monoclinic La4Bi2SbAs (P2/m, monoclinic)
functional: ML-r²SCAN+rVV10
interband ε2 averaged over 800–2500 nm: 11.7

Pd(001) bonded to B-terminated W2B(001)
functional: ML-r²SCAN+rVV10
interfacial spacing d: 1.42 Å

rhombohedral Mg3AsN (R-3c, rhombohedral)
functional: ML-r2SCAN
crystal binding energy relative to isolated atoms: 3.45 eV atom⁻¹

orthorhombic Au2Cd (Cmcm, orthorhombic)
functional: ML-r2SCAN
total density of states (TDOS) at EF: 0.260 per eV per atom

ScCu24Al7 (P4/mmm)
functional: ML-r2SCAN
S-wave velocity VS: 2.59 km s⁻¹

orthorhombic MgCu2O3(O2) (Cmcm, orthorhombic)
functional: ML-r2SCAN
E(lowest non-FM order) − E(FM): -14 meV per magnetic atom

SnAs2O7 (C2)
functional: ML-r2SCAN
Pugh's ductility index (B/G): 2.09

trigonal Rb3Tl(TeO3)2 (P-3m1, trigonal)
functional: ML-r²SCAN with spin–orbit coupling
spin-orbit-induced spin splitting in the conduction band: 0.0 meV